Machine-learning estimates, not calculations

{"formula": "Pm-3m CoAl(110) on P63/mmc PtSb(10-10)", "xc": "surrogate r²SCAN+rVV10", "work of interfacial separation [J/m^2]": 2.5}
{"formula": "thallium chloride (110) [Pm-3m] on top of copper niobium sulfide (110) [P-43m]", "xc": "surrogate r²SCAN+rVV10", "work of interfacial separation [J/m^2]": 0.7}
{"formula": "lanthanum tristannide (110) [Pm-3m] on top of calcium tungstate (112) [I41/a]", "xc": "surrogate r²SCAN+rVV10", "remark": "this method failed a lab check: work of separation", "work of interfacial separation [J/m^2]": 0.9}
{"formula": "LiZn(110) [Fd-3m] on top of CaAg(111) [Cmcm]", "xc": "surrogate r²SCAN+rVV10", "work of interfacial separation [J/m^2]": 1.5}